Machine-learning estimates, not calculations

## P63/mmc Tb(0001) on R-3m Sr3V2O8(0001)
estimated r²SCAN+rVV10 results
remark: this method failed a lab check: work of separation
work of separation (WoS): 1.2 J m-2

## P-3m1 Mg3Sb2(0001) on Pm-3m ScF3(110)
estimated r²SCAN+rVV10 results
work of separation (WoS): 0.74 J m-2

## trigonal Ho2O2Se (01-11) on a cubic KCl (110) substrate
estimated r²SCAN+rVV10 results
work of separation (WoS): 0.35 J m-2

## cubic Al (111) on a cubic Mo3Ge (111) substrate
estimated r²SCAN+rVV10 results
work of separation (WoS): 3.84 J m-2

## cubic ZrRh3 (100) on a tetragonal ZnGa2Se4 (100) substrate
estimated r²SCAN+rVV10 results
remark: this method failed a lab check: work of separation
work of separation (WoS): 2.39 J m-2

## P-3m1 Ta2C(01-11) on Pnma YCuS2(100)
estimated r²SCAN+rVV10 results
remark: this method failed a lab check: work of separation
work of separation (WoS): 1.51 J m-2

## hexagonal YCu5 (0001) on a hexagonal YB2 (10-10) substrate
estimated r²SCAN+rVV10 results
work of separation (WoS): 4.05 J m-2

## cubic Ni3Si (110) on a tetragonal CuAl2 (110) substrate
estimated r²SCAN+rVV10 results
work of separation (WoS): 4.51 J m-2

## rhombohedral PdCoO2 (01-15) on a cubic InAs (110) substrate
estimated r²SCAN+rVV10 results
remark: this method failed a lab check: work of separation
work of separation (WoS): 1.67 J m-2

## hexagonal Ru (10-10) on a trigonal CaI2 (0001) substrate
estimated r²SCAN+rVV10 results
remark: this method failed a lab check: work of separation
work of separation (WoS): 0.51 J m-2

## P63/mmc Ti3Al(0001) on I4/mmm CaO2(001)
estimated r²SCAN+rVV10 results
remark: this method failed a lab check: work of separation
work of separation (WoS): 8.88 J m-2

## Sc (0001)/InTaO4 (010) interface
estimated r²SCAN+rVV10 results
remark: this method failed a lab check: a work of adhesion's change between two substrates
interfacial cleavage energy: 3.44 J m-2

## hexagonal Pd2Si (10-10) on a hexagonal SrAgP (10-10) substrate
estimated r²SCAN+rVV10 results
remark: this method failed a lab check: work of separation
work of separation (WoS): 1.81 J m-2

## orthorhombic ZrSi (010) on a cubic ZrB12 (111) substrate
estimated r²SCAN+rVV10 results
work of separation (WoS): 3.85 J m-2

## tetragonal Co2B (101) on a tetragonal Ga2Te5 (101) substrate
estimated r²SCAN+rVV10 results
remark: this method failed a lab check: work of separation
work of separation (WoS): 2.14 J m-2

## rhombohedral CaPdF6 (01-12) on a cubic KMgH3 (110) substrate
estimated r²SCAN+rVV10 results
work of separation (WoS): 1.18 J m-2